1. KNdMo2O8 (Pbcn): ML-r²SCAN conduction-band effective mass 3.5 m₀